Crystal, Space group, System, Method, Remark, Defect formation energy at mid-gap [eV]
ordered Mg₀.₅Zn₀.₅F₂, #88, "Fᵢ center, at the defect's most favorable μ limit", ML-r²SCAN with HSE06 band edges, further charges may be stable, 0.1
antifluorite Mg₂C, -, "P(C) center, at the defect's most favorable μ limit", ML-r²SCAN with HSE06 band edges, further charges may be stable, 0.1
KInSiSe2S, P21, "interstitial In, in the growth that favours it most", ML-r²SCAN+rVV10 with HSE06 band edges, further charges may be stable, 1.6
Dy₂OS₂, #14, "P(S) center, at the defect's most favorable μ limit", ML-r²SCAN with HSE06 band edges, further charges may be stable, 1.1
AgCuAl₂O₄, #187, "N(O) center, at the defect's most favorable μ limit", ML-r²SCAN with HSE06 band edges, further charges may be stable, 4.1
Y₆Cd₂Re₄Sn₆Se₆O₃₁, #2, "P(Se) center, at the defect's most favorable μ limit", ML-r²SCAN with HSE06 band edges, further charges may be stable, 3.1
Ca₃Sn₂S₇, #55, "Ca(Sn) center, at the defect's most favorable μ limit", ML-r²SCAN with HSE06 band edges, further charges may be stable, 1.7
Hg2ZnS3, Imm2, "S vacancy, in the growth that favours it most", ML-r²SCAN+rVV10 with HSE06 band edges, further charges may be stable, 0.9
SrSiO₃, #2, "Srᵢ center, at the defect's most favorable μ limit", ML-r²SCAN with HSE06 band edges, further charges may be stable, 1.4
KHI₂, #31, "Vac(I) center, at the defect's most favorable μ limit", ML-r²SCAN with HSE06 band edges, further charges may be stable, 1.7
BaHfN₂, #129, "K(Ba) center, at the defect's most favorable μ limit", ML-r²SCAN with HSE06 band edges, further charges may be stable, 1.0
CuMg₂AlSe₄, #121, "N(Se) center, at the defect's most favorable μ limit", ML-r²SCAN with HSE06 band edges, further charges may be stable, 2.2